- Pbca HfO2(010) on P-31m SrSb2O6(10-12): ML-r2SCAN+rVV10 with HSE06 band edges valence offset (film less substrate) 0.53 eV